Machine-learning estimates, not calculations

According to ML-r2SCAN meta-GGA, Nb_{i} migration in 3C-SiC (+4 charge state) has a migration barrier of 2.68 eV.